compound; space group; theory; Young's modulus E [GPa]
Li₅MgAl₂; I4/mmm, tetragonal; ML-DFT-r2SCAN; 59